Predictions of a model fitted to DFT for known or invented materials (not simulated directly).

formula & space group & method & absorptive part of the interband relative permittivity at 0.5 eV \\
\hline
Mg3Al11 & Immm & ML-r²SCAN & 194 \\
Ag$_{5}$S$_{6}$Y & C2/m & ML-r²SCAN & 44.2 \\
Nb$_{9}$W$_{7}$ & Pm$\bar{3}$m & ML-r²SCAN & 46 \\
CuSc$_{2}$Zn & P4/mmm & ML-r²SCAN & 37.9 \\
NaCdInGaAu7 & P-1 & ML-r²SCAN & 99 \\
BaPt$_{4}$Si$_{2}$ & P4$_{2}$/mnm & ML-r²SCAN & 49 \\
Ga$_{12}$PtY$_{4}$ & Im$\bar{3}$m & ML-r²SCAN & 103 \\
ZnAg4 & C2/m & ML-r²SCAN & 44.1 \\
As$_{2}$ThZr & R3m & ML-r²SCAN & 40.7 \\
CaBaPt2Mn2 & P-3m1 & ML-r²SCAN & 33.0 \\
Al$_{6}$Ga$_{2}$Pt & P$\bar{3}$m1 & ML-r²SCAN & 66 \\
Al$_{2}$Ga$_{3}$La & P6/mmm & ML-r²SCAN & 95 \\